Calculated results with some random noise added

crystal & space group & system & functional & remark & result \\
\hline
diamond cubic Si & Fd-3m & Zn_Si substitutional defect and a single Se atom replacing Si on neighbouring sites & approximate HSE06 & at or just beyond a band edge in HSE06 & (0/-1) level measured from the valence band maximum 0.87 eV \\
hafnon, HfSiO4 & - & Si atom occupying a Hf site beside an Al_Si substitution & approximate HSE06 & Al_Si–Si_Hf can rearrange into a lower defect & binding energy, neutral complex from neutral partners 0.47 eV \\
wurtzite GaN & P63mc & Mg_Ga-P_N complex & approximate HSE06 & Mg_Ga–P_N can rearrange into a lower defect & binding energy (positive if they attract) (Mg_Ga(-1) + P_N(0) → Mg_Ga–P_N(-1)) -0.11 eV \\
crystalline InGaZnO4, with Ga and Zn ordered in rows & - & Hf-on-In substitution and a single Sn atom replacing In on neighbouring sites & approximate HSE06 & - & E_B (neutral) -0.47 eV \\
LaAlO3 & - & interstitial Sn [0], rhombohedral & approximate r2SCAN & r2SCAN's barrier changed by -0.60 eV from the smaller supercell to the larger, so it may not be converged in the cell's size & migration barrier (in all three dimensions) 2.1 eV \\
zinc-blende BAs & - & Mg_B–V_B complex in the -4 charge state & approximate r2SCAN & The guest and the vacancy have formal charges of one sign, so they may repel, and be kept together only by the definition; The r2SCAN search in 216 sites also met a path whose top is at only about 3.3 eV; The program warned of excitonic_instability at the lowest form or on the highest hop, so an electronic state may not be the lowest; At the highest saddle the closed shell isn't the lowest electronic state; In r2SCAN a state with 2 unpaired electrons is lower at the lowest form or the saddle, and no path was calculated in it & energy barrier for diffusion (excluding formation) (in all three dimensions) 3.83 eV \\
β-Ga2O3 & - & N_O substitutional defect as a nearest neighbour of a vacant O site & approximate HSE06 & - & ε(+1/-1) referenced to the valence band edge 3.71 eV \\
w-AlN & - & single Zn atom replacing Al and substitutional Ca on the Al site side by side & approximate HSE06 & - & -1/-2 charge-state transition energy above the VBM 1.76 eV \\
Hf0.5Zr0.5O2 in hafnia's polar orthorhombic form, with Hf and Zr in alternate (001) planes & - & complex of substitutional Sc on the Hf site and a single Al atom replacing Zr at nearest-neighbour separation & approximate HSE06 & Al_Zr–Sc_Hf can rearrange into a lower defect & binding energy (positive if they attract) (Al_Zr(-1) + Sc_Hf(-1) → Al_Zr–Sc_Hf(-2)) -0.01 eV \\
Al2O3 & R-3c & Ga migration by the vacancy mechanism, corundum, on Al's site, paired with a vacancy of Al, charge -3 & approximate r2SCAN & - & long-range migration barrier (in all three dimensions) 2.25 eV \\
β-Si3N4 & - & P-on-Si substitution immediately neighbouring the Mg_Si substitutional defect & approximate HSE06 & - & association energy for Mg_Si(-2) + P_Si(-1) → Mg_Si–P_Si(-3) -0.58 eV \\
SiO2 & P3221 & Ca_int^+2, α-quartz & approximate r2SCAN & - & activation energy for migration (along [0 0 1]) 0.4 eV \\
bixbyite In2O3 & Ia-3 & C at a site normally held by O directly beside C substituting for O & approximate HSE06 & a level of C_O–C_O may be missing & energy of the +4/+2 transition above the valence band top 1.31 eV \\
zinc-blende CdTe & - & Cd vacancy in the first coordination shell of Ga occupying one Cd site & approximate HSE06 & - & energy lowering upon pairing, Ga_Cd(+1) + v_Cd(0) → Ga_Cd–v_Cd(+1) 0.19 eV \\
Y2O3 & - & Ge_int, q = +4, bixbyite & approximate r2SCAN & - & migration energy (in all three dimensions) 2.15 eV \\
monoclinic HfO2 & - & Sc_Hf substitutional defect immediately neighbouring a single W atom replacing Hf & approximate HSE06 & some electrons of W_Hf(-3) may be the host's own & binding energy (Fermi level at the conduction band's bottom) -0.7 eV \\
4H-SiC & P63mc & interstitial C atom directly beside P substituting for Si & approximate HSE06 & - & binding energy with pair and constituents neutral 1.89 eV \\
rock-salt MgO & - & nearest-neighbour pair of the Ti_Mg substitutional defect and the Mg vacancy & approximate HSE06 & - & transition level above valence band (+1/0) 0.27 eV \\
zinc-blende GaAs & - & oxygen in place of one arsenic atom beside arsenic at a gallium site & approximate HSE06 & the host may rearrange around O_As(-1) & binding energy for As_Ga(0) + O_As(-1) → As_Ga–O_As(-1) 1.62 eV \\
cuprite Cu2O & - & mobile interstitial Cr in the +1 charge state, unpaired electrons: 5 & approximate HSE06 & The search reached its limit of time before it had tried every likely hop, so a lower path is likelier than usual; In HSE06, in the smaller cell, the end of a hop relaxed to below the form that HSE06's barrier counts from, so that barrier may be too low by about 0.2 eV & migration enthalpy (in all three dimensions) 0.85 eV \\
Au & Fm-3m & N migration by the interstitial mechanism, fcc & approximate r2SCAN & - & migration energy (in all three dimensions) 0.01 eV \\
germanium & - & nearest-neighbour configuration of the C_Ge substitutional defect and the Bi_Ge substitutional defect & approximate HSE06 & - & binding energy (attraction positive) for Bi_Ge(+1) + C_Ge(0) + 2 e⁻ → Bi_Ge–C_Ge(-1) 0.47 eV \\
monoclinic ZrO2 & P21/c & Ga on the Zr sublattice and F substituting for O side by side & approximate HSE06 & - & thermodynamic charge transition level (0/-2) from the valence band 4.88 eV \\
zinc-blende SiGe & - & V_Si-H_i pair, an ordered alloy & approximate HSE06 & - & binding energy in the neutral charge state 2.59 eV \\